Estimates, from a fitted model

For each compound: ML-estimated static dielectric constant; ML-estimated band gap [eV]
AgYMoWO8 is 14 3.01
LuCrGa2Se6 is 13 1.30
TaBrO2 is 28 3.03
MnSb2Se6 (P4_2/mnm, No. 136) is 35 0.81
Zr4Cu3CaO12 is 45 2.10
Ba2LaO6Ta is 40 4.48
K4H3F7 is 5.5 10.40
TiDyAsO6 is 17 3.48
Ca3Ge5Si3Te15Se4 is 17 0.85
Sm0.01Eu0.01Gd0.98AlS0.05O2.95 is 19 6.70
PbIBr2 is 15 2.45
PbMnO3 (Pnma, No. 62) is 74 1.51
PtZnSm2O6 is 18 2.48
FeClF is 6.4 4.36
AgCa3S2Br3 is 10 3.65
Al4SiAu2O11 is 8 3.38
Hf3Ti2(PbO3)5 is 280 3.62
Ta2HfMgO8 is 22 4.63
CoKI3 is 7.2 2.24
barium cadmium niobate is 57 3.71
AgF4La is 11 5.28